Learned estimates of DFT results for materials that may not exist (not first-principles results)

CaGaP in Pnma; ML-r²SCAN+rVV10; CIELAB lightness L*: 70
cubic Mg₅Pd₁₀Si₁₆ in F-43m; ML-r2SCAN; CIELAB lightness L*: 77
orthorhombic BaNiAl₄ in Cmcm; ML-r2SCAN; CIELAB lightness L*: 81
cubic ORh₇ in Fm-3m; ML-r2SCAN; CIELAB lightness L*: 90
monoclinic Ca₂Fe₂Zn₃ in C2/m; ML-r2SCAN; CIELAB lightness L*: 80
Y5Hf42Mn7Sb17 in P3m1; ML-r2SCAN; CIELAB lightness L*: 76
tetragonal IrAl₅ in I4/mcm; ML-r2SCAN; CIELAB lightness L*: 78
SrV4Cr3Ga3Rh2 in P-6; ML-r2SCAN; CIELAB lightness L*: 79
tetragonal Zn₅As₄S in I4/mmm; ML-r2SCAN; CIELAB lightness L*: 66
Mg6Tm5Al in Cmmm; ML-r2SCAN; CIELAB lightness L*: 82
Ti4MnRh5 in Pmmm; ML-r2SCAN; CIELAB lightness L*: 76
Li3Tb3Hf3Cd3B4 in Pmm2; ML-r2SCAN; CIELAB lightness L*: 76
tetragonal Sc₃Ti₂Ta₂S₂ in I4/mmm; ML-r2SCAN; CIELAB lightness L*: 76
tetragonal YCu₂Ge₂ in I4/mmm; ML-r2SCAN; CIELAB lightness L*: 75
tetragonal SSi₄Cr in P4/mmm; ML-r2SCAN; CIELAB lightness L*: 73
tetragonal Ag₄Ga in P4/n; ML-r2SCAN; CIELAB lightness L*: 91